1. CuGaSe2(110) [I-42d] with a ZrGeTe4(010) [Cmc21] overlayer: ML-r²SCAN+rVV10 with HSE06 band edges valence-band offset (ZrGeTe4 minus CuGaSe2) 0.44 eV
2. K2PtCl4(001) [P4/mmm] with a CaIn2P2(10-10) [P63/mmc] overlayer, coincidence cell 2: ML-r²SCAN+rVV10 with HSE06 band edges valence-band offset (CaIn2P2 minus K2PtCl4) 2.98 eV
3. ZrO2(101) [P42/nmc] with a Ca3SnO(110) [Pm-3m] overlayer: ML-r²SCAN+rVV10 with HSE06 band edges valence-band offset (Ca3SnO minus ZrO2) 5.58 eV
4. MoSe2(0001) [P63/mmc] with a Cu2ZnSnS4(100) [I-4] overlayer, coincidence cell 2: ML-r²SCAN+rVV10 with HSE06 band edges valence-band offset (Cu2ZnSnS4 minus MoSe2) -0.85 eV
5. InP(110) [F-43m] with a SrZn2P2(10-11) [P-3m1] overlayer: ML-r²SCAN+rVV10 with HSE06 band edges valence-band offset (SrZn2P2 minus InP) 0.65 eV
6. MgIn2S4(100) [Fd-3m] with a FeS2(100) [Pa-3] overlayer: ML-r²SCAN+rVV10 with HSE06 band edges valence-band offset (FeS2 minus MgIn2S4) 0.75 eV
7. CuGaSe2(110) [I-42d] with a BaCu2S2(101) [Pnma] overlayer, coincidence cell 2: ML-r²SCAN+rVV10 with HSE06 band edges valence-band offset (BaCu2S2 minus CuGaSe2) 0.03 eV
8. In2O3(100) [Ia-3] with a MgH2(101) [P42/mnm] overlayer: ML-r²SCAN+rVV10 with HSE06 band edges valence-band offset (MgH2 minus In2O3) 0.68 eV
9. Pca21 PtGeSe(010) on Fdd2 PtF4(010): ML-r²SCAN+rVV10 with HSE06 band edges valence-band offset (PtGeSe minus PtF4) 1.56 eV
10. HfO2(100) [Pca21] with a LaOBr(001) [P4/nmm] overlayer: ML-r²SCAN+rVV10 with HSE06 band edges valence-band offset (LaOBr minus HfO2) 0.57 eV
11. Fm-3m CsF(110) on P21 Te2O5(001): ML-r²SCAN+rVV10 with HSE06 band edges valence-band offset (CsF minus Te2O5) 0.40 eV
12. ZrSe3(001) [P21/m] with a Li2S(110) [Fm-3m] overlayer: ML-r²SCAN+rVV10 with HSE06 band edges valence-band offset (Li2S minus ZrSe3) -0.19 eV
13. GeSb2Te4(0001) [R-3m] with a BaO(100) [Fm-3m] overlayer: ML-r²SCAN+rVV10 with HSE06 band edges valence-band offset (BaO minus GeSb2Te4) -0.44 eV
14. K2S3(110) [Cmc21] with a RbF(100) [Fm-3m] overlayer, coincidence cell 2: ML-r²SCAN+rVV10 with HSE06 band edges valence-band offset (RbF minus K2S3) -3.42 eV
15. WO3(001) [P4/nmm] with a Cu3VSe4(100) [P-43m] overlayer: ML-r²SCAN+rVV10 with HSE06 band edges valence-band offset (Cu3VSe4 minus WO3) 1.72 eV
16. B2O3(01-11) [P3121] with a MoSe2(0001) [P63/mmc] overlayer: ML-r²SCAN+rVV10 with HSE06 band edges valence-band offset (MoSe2 minus B2O3) 4.39 eV
17. BaMg2Bi2(0001) [P-3m1] with a RuTe2(111) [Pa-3] overlayer, coincidence cell 2: ML-r²SCAN+rVV10 with HSE06 band edges valence-band offset (RuTe2 minus BaMg2Bi2) -1.01 eV
18. Rb3AuO(110) [Pm-3m] with a Cd2GeAs4(100) [Pnma] overlayer, coincidence cell 4: ML-r²SCAN+rVV10 with HSE06 band edges valence-band offset (Cd2GeAs4 minus Rb3AuO) 0.09 eV
19. ScVO4(100) [I41/amd] with a ZnS(110) [F-43m] overlayer: ML-r²SCAN+rVV10 with HSE06 band edges valence-band offset (ZnS minus ScVO4) 2.47 eV
20. Fm-3m CaS(100) on Fm-3m SrSe(100): ML-r²SCAN+rVV10 with HSE06 band edges valence-band offset (CaS minus SrSe) -0.44 eV
21. Bi2O2Se(103) [I4/mmm] with an AlF3(0001) [R-3c] overlayer: ML-r²SCAN+rVV10 with HSE06 band edges valence-band offset (AlF3 minus Bi2O2Se) -5.58 eV
22. PdSe(100) [P42/mbc] with a ZnO(10-10) [P63mc] overlayer: ML-r²SCAN+rVV10 with HSE06 band edges valence-band offset (ZnO minus PdSe) -1.02 eV
23. CuGaSe2(110) [I-42d] with a CdSe(11-20) [P63mc] overlayer: ML-r²SCAN+rVV10 with HSE06 band edges valence-band offset (CdSe minus CuGaSe2) -0.71 eV
24. Fm-3m Cs2ZrCl6(110) on P213 RuSi(110): ML-r²SCAN+rVV10 with HSE06 band edges valence-band offset (Cs2ZrCl6 minus RuSi) -3.43 eV
25. R-3m TlSbTe2(10-14) on Pmc21 ScAlN2(100) [wurtzite (11-20)]: ML-r²SCAN+rVV10 with HSE06 band edges valence-band offset (TlSbTe2 minus ScAlN2) 1.56 eV
26. GaSe(0001) [P63/mmc] with a GeSb2Te4(0001) [R-3m] overlayer: ML-r²SCAN+rVV10 with HSE06 band edges valence-band offset (GeSb2Te4 minus GaSe) 0.82 eV
27. SiSe2(010) [Ibam] with a Lu2Sn2O7(110) [Fd-3m] overlayer: ML-r²SCAN+rVV10 with HSE06 band edges valence-band offset (Lu2Sn2O7 minus SiSe2) -0.66 eV
28. Si(111) [Fd-3m] with a Gd3BiO3(100) [C2/m] overlayer: ML-r²SCAN+rVV10 with HSE06 band edges (remark: 4f levels left out) valence-band offset (Gd3BiO3 minus Si) 1.04 eV
29. Cc Cu2GeS3(010) on I-42d ZnSiAs2(101): ML-r²SCAN+rVV10 with HSE06 band edges valence-band offset (Cu2GeS3 minus ZnSiAs2) -0.22 eV
30. Fd-3m MgAl2O4(110) on Immm CsS(011): ML-r²SCAN+rVV10 with HSE06 band edges valence-band offset (MgAl2O4 minus CsS) -3.02 eV
31. CdTe(100) [F-43m] with a GaP(110) [F-43m] overlayer: ML-r²SCAN+rVV10 with HSE06 band edges valence-band offset (GaP minus CdTe) -0.20 eV
32. F-43m AlAs(100) on I41/amd BaCu2O2(001): ML-r²SCAN+rVV10 with HSE06 band edges valence-band offset (AlAs minus BaCu2O2) 1.05 eV